Estimated by a model fitted to DFT

We ran ML-estimated r2SCAN+rVV10 on a film of hexagonal Mo₂GaC (0001) on cubic PdCu₃ (100) and found that its work of separation is 4.5 J/m^2.

We ran ML-estimated r2SCAN+rVV10 on the Ir (001)/rhombohedral MoB2-type MoB₂ (011̄2) interface (remark: this method has passed no lab check, and failed one on pairs that react) and found that its work of separation is 5.03 J/m^2.

We ran ML-estimated r2SCAN+rVV10 on the Ca (111)/rutile-type RuO₂ (101) interface (remark: this method has passed no lab check, and failed one on pairs that react) and found that its work of separation is 3.43 J/m^2.

We ran ML-estimated r2SCAN+rVV10 on Pm-3m Cu3Au(100) on C2/m Ni3Sn4(001) and found that its work of separation is 2.62 J/m^2.

We ran ML-estimated r2SCAN+rVV10 on a film of orthorhombic InPO₄ (001) on cubic TlBr (110) and found that its work of separation is 0.89 J/m^2.

When a film of orthorhombic Ga (100) on hexagonal MnAs (101̄0) is calculated with ML-estimated r2SCAN+rVV10, the work of separation is 1.14 J/m^2.

When a film of tetragonal TiAl (101) on trigonal PtTe₂ (0001) is calculated with ML-estimated r2SCAN+rVV10, the work of separation is 1.41 J/m^2.

When P63/mmc NiAs(10-11) on Pnma PtSi(011) is calculated with ML-estimated r2SCAN+rVV10, the work of separation is 2.42 J/m^2.

We ran ML-estimated r2SCAN+rVV10 on a film of hexagonal Ru (0001) on orthorhombic InGaN₂ (110) [wurtzite (10-10)] (remark: this method failed a lab check: work of separation) and found that its work of separation is 2.42 J/m^2.

When a film of orthorhombic KAuO₂ (011) on trigonal La₂O₃ (0001) is calculated with ML-estimated r2SCAN+rVV10, the work of separation is 0.81 J/m^2.

We ran ML-estimated r2SCAN+rVV10 on Fm-3m PtSn2(110) on P42/mnm V8N(110) and found that its work of separation is 3.16 J/m^2.

We ran ML-estimated r2SCAN+rVV10 on a film of cubic ScAl₃ (111) on cubic Ir (111) and found that its work of separation is 4.78 J/m^2.

We ran ML-estimated r2SCAN+rVV10 on a film of cubic PaAs (100) on orthorhombic Y₃Ge₅ (011) and found that its work of separation is 1.56 J/m^2.

We ran ML-estimated r2SCAN+rVV10 on Fm-3m NiSi2(111) on R-3m TlSbTe2(0001) (remark: this method failed a lab check: work of separation) and found that its work of separation is 0.46 J/m^2.

We ran ML-estimated r2SCAN+rVV10 on a film of tetragonal Pd₄Se (001) on cubic LuRh₂ (100) and found that its work of separation is 4.68 J/m^2.

We ran ML-estimated r2SCAN+rVV10 on the Ag (111)/C40-type TaSi₂ (0001) interface (remark: this method has passed no lab check, and failed one on pairs that react) and found that its work of separation is 2.3 J/m^2.

We ran ML-estimated r2SCAN+rVV10 on a film of tetragonal CdSnP₂ (110) on rhombohedral KTbS₂ (0001) and found that its work of separation is 0.26 J/m^2.

When a film of monoclinic Ta₂O₅ (100) on cubic Mg₂Sn (111) is calculated with ML-estimated r2SCAN+rVV10, the work of separation is 0.87 J/m^2.

When Cmcm Fe3Al2Si4(010) on F-43m AlSb(110) is calculated with ML-estimated r2SCAN+rVV10 (remark: this method failed a lab check: work of separation), the work of separation is 1.69 J/m^2.

We ran ML-estimated r2SCAN+rVV10 on a film of orthorhombic Nb₅B₆ (010) on tetragonal AgGaS₂ (101) (remark: this method failed a lab check: work of separation) and found that its work of separation is 2.78 J/m^2.

We ran ML-estimated r2SCAN+rVV10 on P63/mmc V2AlC(0001) on P2/c InTaO4(110) (remark: this method failed a lab check: work of separation) and found that its work of separation is 2.74 J/m^2.

We ran ML-estimated r2SCAN+rVV10 on a film of tetragonal Ti₂N (111) on orthorhombic CaSnO₃ (100) (remark: this method failed a lab check: work of separation) and found that its work of separation is 3.97 J/m^2.

When a film of cubic CaS (100) on rhombohedral NaErS₂ (101̄4) is calculated with ML-estimated r2SCAN+rVV10, the work of separation is 1.16 J/m^2.

We ran ML-estimated r2SCAN+rVV10 on a film of cubic Co₂FeGa (100) on tetragonal PbTiO₃ (100) (remark: this method failed a lab check: work of separation) and found that its work of separation is 2.45 J/m^2.

We ran ML-estimated r2SCAN+rVV10 on a film of cubic ZrRh₃ (111) on tetragonal CoSn₂ (100) and found that its work of separation is 2.78 J/m^2.

When a film of hexagonal AlB₂ (0001) on monoclinic Ir₄Si₅ (001) is calculated with ML-estimated r2SCAN+rVV10, the work of separation is 3.24 J/m^2.

We ran ML-estimated r2SCAN+rVV10 on the K (110)/M′-fergusonite-type YTaO₄ (1̄11) interface (remark: this method failed a lab check: a work of adhesion's change between two substrates) and found that its work of separation is 0.61 J/m^2.

When Pm-3m YZn(100) on Fm-3m LiF(100) is calculated with ML-estimated r2SCAN+rVV10 (remark: this method failed a lab check: work of separation), the work of separation is 0.43 J/m^2.

When Fm-3m PbTe(110) on F-43m ThNiSn(110) is calculated with ML-estimated r2SCAN+rVV10, the work of separation is 1.88 J/m^2.

We ran ML-estimated r2SCAN+rVV10 on a film of cubic Rh (111) on trigonal CaO₂H₂ (0001) (remark: this method failed a lab check: work of separation) and found that its work of separation is 0.57 J/m^2.

When C2/c ZrMo2O8(20-1) on P42/mnm MgF2(110) is calculated with ML-estimated r2SCAN+rVV10, the work of separation is 1.12 J/m^2.

We ran ML-estimated r2SCAN+rVV10 on Fm-3m Al(110) on Fm-3m PtSn2(111) and found that its work of separation is 1.5 J/m^2.